A fitted model's guesses for known or invented materials (not calculations)

Task: estimate the ML-r²SCAN+rVV10 result for an Au (111) [Fm-3m]/Ti<sub>2</sub>Se (100) [Pnnm] stack (remark: this method failed a lab check).
Answer: interfacial work of separation 2.82 J/m^2